Estimates, from a fitted model

# ML-estimated formation energy [eV/atom]; ML-estimated fusion temperature [K]; ML-estimated coefficient of thermal conductivity [W/(m K)]; ML-estimated Debye temperature [kelvin]
Bi3Pt2 -0.29 1011 20 168
ScNb$_2$ -0.03 1893 17 233
Sb(BO$_2$)$_3$ -2.30 719 5.2 381
Cu$_5$Ga -0.08 1155 140 331
RbGaCr$_2$Se$_8$ -0.66 1015 1.0 179
TiNi$_2$Br -0.62 1289 9 255
SmGa$_3$ -0.58 1301 28 279
SiH$_4$(NF)$_2$ -1.36 470 2.8 407
Eu$_2$Sb$_2$O$_7$ -2.54 1773 3.7 420
MnH2 -0.12 1032 13 528
Na$_2$CuO$_2$ (space group Immm, orthorhombic) -1.35 1255 4.1 411
Cs$_2$TiSe$_3$ (space group Cmcm, orthorhombic) -1.44 1125 0.65 144
Ni$_3$Au 0.00 1484 77 317
TmHS$_2$ -1.54 1188 3.1 257
Sn4S17 -0.27 651 2.4 202
SbF$_5$ -2.26 374 2.6 234